A fitted model's guesses (not first-principles results):

When a film of TiO2(110) [P4_2/mnm] on cubic YN(100) is calculated with ML-r2SCAN+rVV10 with HSE06 band edges, the VBM of the film relative to the substrate is -2.70 eV.
When a film of layered LiNbO2(0001) on cubic InP(111)A, fit 2 is calculated with ML-r2SCAN+rVV10 with HSE06 band edges, the VBM of the film relative to the substrate is 0.90 eV.
We ran ML-r2SCAN+rVV10 with HSE06 band edges on a film of orthorhombic Si2N2O(110) on cubic BAs(110) and found that its VBM of the film relative to the substrate is -2.49 eV.
When a film of trigonal BaMg2P2(0001) on tetragonal NiF2(110), fit 2 is calculated with ML-r2SCAN+rVV10 with HSE06 band edges, the VBM of the film relative to the substrate is 3.46 eV.
We ran ML-r2SCAN+rVV10 with HSE06 band edges on a film of hexagonal SrP(10-10) on hexagonal MoSe2(0001) and found that its VBM of the film relative to the substrate is 0.66 eV.
When I4/mmm Sr2ZnN2(001) on R-3m SrNiF6(10-10) is calculated with ML-r2SCAN+rVV10 with HSE06 band edges, the VBM of the film relative to the substrate is 2.73 eV.
When a film of antifluorite Li2O(111) on rhombohedral CuRhO2(11-20) is calculated with ML-r2SCAN+rVV10 with HSE06 band edges, the VBM of the film relative to the substrate is -1.28 eV.
When a film of trigonal SrZn2P2(0001) on monoclinic As2Se3(010) is calculated with ML-r2SCAN+rVV10 with HSE06 band edges, the VBM of the film relative to the substrate is 1.02 eV.
We ran ML-r2SCAN+rVV10 with HSE06 band edges on Pa-3 PtAs2(100) on Cmcm La3TaO7(110) and found that its VBM of the film relative to the substrate is 1.93 eV.
We ran ML-r2SCAN+rVV10 with HSE06 band edges on Pca21 ZrO2(210) on R-3m Ba3V2O8(0001) and found that its VBM of the film relative to the substrate is 0.68 eV.
When R-3m BaTiF6(10-10) on F-43m GaSb(110) is calculated with ML-r2SCAN+rVV10 with HSE06 band edges, the VBM of the film relative to the substrate is -6.27 eV.
When R3m InSe(0001) on I4/mmm Ca2ZnN2(001) is calculated with ML-r2SCAN+rVV10 with HSE06 band edges, the VBM of the film relative to the substrate is -1.15 eV.
When a film of cubic BaTe(100) on cubic PbS(100) is calculated with ML-r2SCAN+rVV10 with HSE06 band edges, the VBM of the film relative to the substrate is -0.51 eV.
We ran ML-r2SCAN+rVV10 with HSE06 band edges on a film of cubic CdTe(110) on orthorhombic Si2N2O(110) and found that its VBM of the film relative to the substrate is 1.60 eV.
When R3c BiFeO3(11-20) on I-42d CuInS2(101) is calculated with ML-r2SCAN+rVV10 with HSE06 band edges, the VBM of the film relative to the substrate is -1.70 eV.
We ran ML-r2SCAN+rVV10 with HSE06 band edges on a film of cubic RbCaF3(100) on hexagonal BaNiO3(11-20) and found that its VBM of the film relative to the substrate is -2.21 eV.